# Learned estimates of DFT results for real and hypothetical materials (not simulated directly)

| crystal | symmetry | functional | ρλ product along the best axis [×10⁻¹⁶ Ω m²] |
|---|---|---|---|
| Y2Ir2Sn | Immm | ML-r²SCAN | 11 |
| NiPt2O4 | P42/mmc | ML-r²SCAN | 14 |
| Co5Al2Sn | I4/mcm | ML-r²SCAN | 14 |
| Ca8Ga2Ge | C2/m | ML-r²SCAN | 41 |
| La2Mg2Si3 | Cmcm | ML-r²SCAN | 36 |
| Sc6MnAl2 | P-62m | ML-r²SCAN | 10 |
| Zr6Sc3Al19InRh3 | P-3m1 | ML-r²SCAN | 22 |
| Zr2Ga3 | Fdd2 | ML-r²SCAN | 14 |
| Sr3Cu2Zn9 | Immm | ML-r²SCAN | 13 |
| Ba2Y3Mg7Zr | I-4 | ML-r²SCAN | 29 |
| Sr2Ni4Pd5Pt5 | Immm | ML-r²SCAN | 13 |
| Sc10Si3Ag2As | I4/mcm | ML-r²SCAN | 31 |
| KCaAg8Au2 | Pmmm | ML-r²SCAN | 12 |
| Zr3NbV4 | Pmmm | ML-r²SCAN | 14 |
| La2ZrNi3Si4 | P3m1 | ML-r²SCAN | 16 |
| La8Ir3Li2 | P-1 | ML-r²SCAN | 28 |